Surrogate-model predictions

L10 NbIr(101)/trigonal SrSb2O6(10-11) junction / ML-predicted r²SCAN+rVV10 (remark: this method failed a lab check: work of separation) / work of separation: 2.74 J/m²
fcc Ni(110)/tetragonal Nb5Ge3(110) junction / ML-predicted r²SCAN+rVV10 / work of separation: 4.84 J/m²
orthorhombic IrSi(101)/orthorhombic PtGe(101) junction / ML-predicted r²SCAN+rVV10 / work of separation: 2.8 J/m²
monoclinic Pd7Se2(001)/orthorhombic CoB(210) junction / ML-predicted r²SCAN+rVV10 / work of separation: 2.87 J/m²
P21/m HfS3(001) on C2/m BaBiO3(010) / ML-predicted r²SCAN+rVV10 / work of separation: 0.55 J/m²
TiO2(110) [P42/mnm]/orthorhombic BaZnOS(010) junction / ML-predicted r²SCAN+rVV10 / work of separation: 0.39 J/m²
TiAl(101)/Nb-terminated Nb2AlC(0001) (211 MAX type) interface / ML-predicted r²SCAN+rVV10 (remark: this method has passed no lab check, and failed one on pairs that react) / work of separation: 4.4 J/m²
orthorhombic Ni2Ge(001)/tetragonal Mn2Au(001) junction / ML-predicted r²SCAN+rVV10 / work of separation: 3.62 J/m²